* amorphous Ta2Ge2O7 in contact with 1L-WSe2: ML-r2SCAN with hybrid band edges (remark: a learned potential made the glass; this method failed a lab check) electron barrier 0.49 eV
* non-crystalline La0.57Si0.37Ti0.06O1.1N0.41: ML-HSE06 hybrid DFT (remark: a learned potential made the glass) predicted gap with tail states 3.92 eV
* amorphous Sb66Ti34 oxide: ML-HSE06 hybrid DFT (remark: a learned potential made the glass) predicted gap with tail states 3.72 eV
* Dy4Ga5Ge6 (Cmc21): ML-r2SCAN meta-GGA plasma frequency 2.76 eV
* orthorhombic Ca2HfO4 (calcium hafnium oxide) (Pbca, orthorhombic): ML-HSE06 hybrid DFT predicted band gap 5.97 eV
* non-crystalline TeO2–Sc2O3 (79.5 mol% TeO2, 20.5 mol% Sc2O3): ML-r2SCAN meta-GGA (remark: a learned potential made the glass) formation energy -2.02 eV/atom
* Ga0.3125Al0.6875P–In0.3125Al0.5Ga0.1875P heterointerface, (001) orientation, at the in-plane lattice constant of Al0.375Ga0.625P: ML-HSE06 + SOC (remark: this method failed a lab check) hole barrier from the first layer into the second -0.25 eV
* 4H-SiC (000-1)–Hf2Cu interface: ML-r2SCAN meta-GGA interface energy 0.98 J/m²
* YbPd (111) [Pm-3m]/Ge2Sb2Te5 (0001) [P-3m1] interface: ML-r2SCAN+rVV10 (remark: this method failed a lab check) work of separation 1.64 J/m²
* trigonal SmThGe2 (samarium thorium germanide) (P321, trigonal): ML-r2SCAN meta-GGA energy of formation -0.88 eV/atom
* triclinic ordered ZnZr0.2Ti0.8O3 (P1, triclinic): ML-r2SCAN meta-GGA mean electron mass 3.5 m_e
* LaS on Si(001), with segregated Sn: ML-r2SCAN meta-GGA interface energy 0.87 J/m²